Estimated by a model fitted to DFT

- cubic diamond (C), interstitial N atom adjacent to an interstitial vanadium atom: ML-estimated HSE06 hybrid DFT pair binding energy for E$_{F}$ at midgap (energy released on pairing) 4.08 eV
- 4H-SiC, F-vacancy pair (FSi–VSi): ML-predicted HSE06 hybrid DFT (remark: shallow levels aren't counted) (+2/+1) level relative to the valence band maximum 0.65 eV
- alpha-Al$_{2}$O$_{3}$, C-C pair (C$_{\mathrm{Al}}$–C$_{\mathrm{i}}$): surrogate HSE06 hybrid DFT pair binding energy for E$_{F}$ at the VBM (energy released on pairing) 0.01 eV
- ZnO [P63mc], Al migration by the interstitial mechanism, wurtzite, charge +1: surrogate HSE06 hybrid DFT migration barrier 1.1 eV
- diamond cubic Si [Fd-3m], F on Si's site next to interstitial Cr: ML-estimated HSE06 hybrid DFT pair binding energy for (F$_{\mathrm{Si}}$–Cr$_{\mathrm{i}}$)$^{+1}$ from F$_{\mathrm{Si}}^{0}$ + Cr$_{\mathrm{i}}^{+1}$ (energy released on pairing) 1.57 eV
- 2H-MoS$_{2}$ [P6$_{3}$/mmc], Hf-K pair (Hf$_{\mathrm{Mo}}$–K$_{\mathrm{i}}$): ML-predicted HSE06 hybrid DFT (remark: shallow levels aren't counted) (0/-1) level relative to the valence band maximum 0.21 eV
- AlN, S-Si pair (SN–SiN): estimated HSE06 hybrid DFT pair binding energy for (S$_{\mathrm{N}}$–Si$_{\mathrm{N}}$)$^{+1}$ from S$_{\mathrm{N}}^{+1}$ + Si$_{\mathrm{N}}^{0}$ (energy released on pairing) 0.18 eV
- GaN, Te-N pair (Te$_{\mathrm{N}}$–N$_{\mathrm{i}}$): ML-HSE06 hybrid DFT pair binding energy for (Te$_{\mathrm{N}}$–N$_{\mathrm{i}}$)$^{+4}$ from Te$_{\mathrm{N}}^{+2}$ + N$_{\mathrm{i}}^{+2}$ (energy released on pairing) -0.8 eV
- monoclinic HfO2 [P21/c], Al on Hf's site next to a vacancy of Hf: ML-HSE06 hybrid DFT (remark: shallow levels aren't counted) (-3/-5) level relative to the valence band maximum 2.46 eV
- hexagonal BN, B-F pair (BN–FN): ML-estimated HSE06 hybrid DFT pair binding energy for (B$_{\mathrm{N}}$–F$_{\mathrm{N}}$)$^{-1}$ from B$_{\mathrm{N}}^{-1}$ + F$_{\mathrm{N}}^{0}$ (energy released on pairing) 1.69 eV
- zinc-blende SiGe, C-O pair (C$_{\mathrm{i}}$–O$_{\mathrm{i}}$), alloy in an ordered configuration: ML-estimated HSE06 hybrid DFT pair binding energy for E$_{F}$ at the CBM (energy released on pairing) 0.86 eV
- bixbyite In2O3 [Ia-3], Re on In's site next to a vacancy of In: ML-estimated HSE06 hybrid DFT pair binding energy for neutral pair from neutral constituents (energy released on pairing) 4.39 eV
- ZrHfO$_{4}$ [Pc], Cu-O pair (Cu$_{\mathrm{i}}$–O$_{\mathrm{i}}$), alloy in an ordered configuration: estimated HSE06 hybrid DFT pair binding energy for E$_{F}$ at midgap (energy released on pairing) 0.69 eV
- cubic Y$_{2}$O$_{3}$, Ag-Si pair (AgY–SiY): estimated HSE06 hybrid DFT (remark: shallow levels aren't counted) (-1/-3) level relative to the valence band maximum 5.08 eV
- Ge, N-Be pair (N$_{\mathrm{Ge}}$–Be$_{\mathrm{i}}$): ML-HSE06 hybrid DFT pair binding energy for (N$_{\mathrm{Ge}}$–Be$_{\mathrm{i}}$)$^{-1}$ from N$_{\mathrm{Ge}}^{-1}$ + Be$_{\mathrm{i}}^{0}$ (energy released on pairing) 1.87 eV
- rutile TiO$_{2}$, F-N pair (FO–NO): ML-HSE06 hybrid DFT (remark: shallow levels aren't counted) (+6/+5) level relative to the valence band maximum 1.48 eV
- InP, vacancy-assisted diffusion of substitutional Te on P sites, neutral: ML-predicted HSE06 hybrid DFT migration barrier 2.6 eV
- 2H-WSe2 [P63/mmc], Cl on Se's site next to Ti on W's site: ML-HSE06 hybrid DFT pair binding energy for (Cl$_{\mathrm{Se}}$–Ti$_{\mathrm{W}}$)$^{-1}$ from Cl$_{\mathrm{Se}}^{+1}$ + Ti$_{\mathrm{W}}^{-2}$ (energy released on pairing) 1.4 eV
- InGaZnO4 [P2/m], B on Ga's site next to interstitial Zn, an ordered alloy: estimated HSE06 hybrid DFT (remark: shallow levels aren't counted) (+2/0) level relative to the valence band maximum 2.82 eV
- m-ZrO$_{2}$, Ba-Nb pair (BaZr–NbZr): estimated HSE06 hybrid DFT pair binding energy for (Ba$_{\mathrm{Zr}}$–Nb$_{\mathrm{Zr}}$)$^{+1}$ from Ba$_{\mathrm{Zr}}^{0}$ + Nb$_{\mathrm{Zr}}^{+1}$ (energy released on pairing) 0.32 eV
- hafnon (HfSiO$_{4}$), Ba-Be pair (BaHf–BeSi): ML-predicted HSE06 hybrid DFT (remark: shallow levels aren't counted) (-2/-3) level's depth below the conduction band minimum 4.59 eV
- ZnS [F-43m], diffusion of interstitial Ga, zinc-blende, +1 charge state: ML-estimated r2SCAN meta-GGA migration barrier 0.97 eV
- Sc$_{2}$O$_{3}$ [Ia-3], diffusion of interstitial Br, bixbyite, +3 charge state: ML-predicted r2SCAN meta-GGA migration barrier 1.94 eV
- rutile SnO2 [P42/mnm], Si on Sn's site next to a vacancy of O: surrogate HSE06 hybrid DFT (remark: shallow levels aren't counted) (+2/+1) level relative to the valence band maximum 2.79 eV